Predictions of a model fitted to DFT (not first-principles results).

ML-r2SCAN+rVV10 with HSE06 band edges run on 1L-WSi2N4 supported on Sb (0001) (remark: this method failed a lab check) finished: n-type Schottky barrier = 1.22 eV
ML-r2SCAN with HSE06 band edges run on ScGaO3 (R-3c), O interstitial (O_i), growth conditions giving the lowest defect formation energy (remark: further charges may be stable) finished: formation energy with the Fermi level at midgap = 2.99 eV
ML-r2SCAN+D3 run on amorphous Ge21Te42S37 (remark: a learned potential made the glass) finished: predicted band gap excluding tail states = 1.33 eV
ML-r2SCAN+rVV10 with HSE06 band edges run on MgF2 (101) (rutile structure) covered by Ag (001) finished: n-type Schottky barrier = 2.90 eV
ML-r2SCAN+rVV10 run on Cu3AsS4 (010) (Pmn21) on TiSe (10-10) (P63/mmc) (remark: this method failed a lab check) finished: work of separation per unit area = 1.09 J m-2
ML-r2SCAN meta-GGA run on Ca3C3Se (0001) (R-3) finished: surface formation energy = 0.66 J m-2
ML-r2SCAN on a learned potential's paths run on Ti12PtSn3 (Pmmm), Pt vacancy diffusion, path: the easiest finished: Em = 2.62 eV
ML-r2SCAN meta-GGA run on crystalline Mo3NbN4/a-ZrO2 interface (remark: a learned potential made the glass) finished: unrelaxed Wad = 2.30 J m-2
ML-HSE06 hybrid DFT run on non-crystalline SiAlScOx (Si:Al:Sc = 66:28:6) (remark: a learned potential made the glass) finished: predicted Eg including tail states = 5.77 eV
ML-r2SCAN+rVV10 with HSE06 band edges run on ScS (100) (Fm-3m) on top of Ga2O3 (100) (C2/m) (remark: this method failed a lab check) finished: n-type Schottky barrier = -0.20 eV
ML-r2SCAN+rVV10 run on ScNi2 (111) (Fd-3m) on HfO2 (100) (Pca21) (remark: this method failed a lab check) finished: work of separation per unit area = 2.53 J m-2
ML-r2SCAN+rVV10 run on ordered Cs7K3.5Rb0.5In4As9 (P-1) finished: mh* = 5.1 m₀